Estimates for ideal, clean interfaces

- ZnSe(111)A (F-43m) covered by CaF2(111) (Fm-3m): surrogate r2SCAN+rVV10 work of separation W_sep 0.73 J m-2